Surrogate-model predictions

Calculations on Fd-3m Bi2Ru2O7(111) on Fm-3m Ag(111) with estimated r²SCAN+rVV10 yield an ideal work of separation of 1.15 J m⁻².
Calculations on a tetragonal CoSn2(101)/orthorhombic P2O5(100) junction with estimated r²SCAN+rVV10 (remark: this method failed a lab check: work of separation) yield an ideal work of separation of 0.22 J m⁻².
Calculations on a chalcopyrite CuAlTe2(001)/cubic CsCl(110) junction with estimated r²SCAN+rVV10 yield an ideal work of separation of 0.22 J m⁻².
Calculations on a cubic ScAl3(111)/cubic YB6(111) junction with estimated r²SCAN+rVV10 yield an ideal work of separation of 2.98 J m⁻².
Calculations on Im-3m V(111) on Pnma Co2Si(101) with estimated r²SCAN+rVV10 yield an ideal work of separation of 5.31 J m⁻².
With estimated r²SCAN+rVV10, we obtain for a cubic ZrIr3(100)/spinel MgIn2S4(100) junction (remark: this method failed a lab check: work of separation) an ideal work of separation of 2.52 J m⁻².
With estimated r²SCAN+rVV10, we obtain for NiAl(110) bonded to Sr-terminated SrHfO3(101) (remark: this method failed a lab check: a work of adhesion's change between two substrates) an ideal work of separation of 1.31 J m⁻².
With estimated r²SCAN+rVV10, we obtain for Pm-3m VRh3(100) on F-43m NbFeSb(100) (remark: this method failed a lab check: work of separation) an ideal work of separation of 4.26 J m⁻².
Calculations on P-3m1 TiTe2(0001) on P63/mcm Sc5Si3(0001) with estimated r²SCAN+rVV10 yield an ideal work of separation of 1.79 J m⁻².
Calculations on Pm-3m ThTe(110) on Fd-3m ZrMo2(110) with estimated r²SCAN+rVV10 yield an ideal work of separation of 2.83 J m⁻².
With estimated r²SCAN+rVV10, we obtain for P41212 Ti5Si4(101) on Pmn21 Ag3PS4(100) (remark: this method failed a lab check: work of separation) an ideal work of separation of 2.2 J m⁻².
Calculations on an orthorhombic Rb2P3(001)/SiC(110) [F-43m] junction with estimated r²SCAN+rVV10 yield an ideal work of separation of 0.53 J m⁻².
Calculations on I4/m Hf5Te4(110) on R-3c NdAlO3(01-12) with estimated r²SCAN+rVV10 (remark: this method failed a lab check: work of separation) yield an ideal work of separation of 1.05 J m⁻².
Calculations on a fluorite-type NiSi2(110)/hexagonal YCu5(10-10) junction with estimated r²SCAN+rVV10 yield an ideal work of separation of 2.75 J m⁻².
Calculations on an orthorhombic CuTe(001)/trigonal Ni2In3(10-10) junction with estimated r²SCAN+rVV10 yield an ideal work of separation of 0.89 J m⁻².
With estimated r²SCAN+rVV10, we obtain for Fm-3m NbC(100) on Fm-3m Ni(100) an ideal work of separation of 3.18 J m⁻².
Calculations on a fcc Ni(110)/rhombohedral Al2O3(01-12) junction with estimated r²SCAN+rVV10 (remark: this method failed a lab check: work of separation) yield an ideal work of separation of 1.56 J m⁻².
With estimated r²SCAN+rVV10, we obtain for an orthorhombic Hf3AlN(010)/orthorhombic KO(110) junction (remark: this method failed a lab check: work of separation) an ideal work of separation of 1.94 J m⁻².
With estimated r²SCAN+rVV10, we obtain for Y(0001) bonded to SrSnO3(001) (remark: this method failed a lab check: a work of adhesion's change between two substrates) an ideal work of separation of 4.36 J m⁻².
Calculations on Pnma FeB(001) on C2/m Sr2Ru3O10(10-1) with estimated r²SCAN+rVV10 yield an ideal work of separation of 3.57 J m⁻².
With estimated r²SCAN+rVV10, we obtain for an orthorhombic BaBr2(100)/cubic SrO(100) junction an ideal work of separation of 0.3 J m⁻².
Calculations on an A15 Cr3Si(100)/cubic BaSnO3(100) junction with estimated r²SCAN+rVV10 (remark: this method failed a lab check: work of separation) yield an ideal work of separation of 2.5 J m⁻².
With estimated r²SCAN+rVV10, we obtain for a β-W(100)/cubic CsH(100) junction (remark: this method failed a lab check: work of separation) an ideal work of separation of 1.23 J m⁻².
Calculations on a B27-TiB(001)/L12 ThRh3(100) junction with estimated r²SCAN+rVV10 yield an ideal work of separation of 5.64 J m⁻².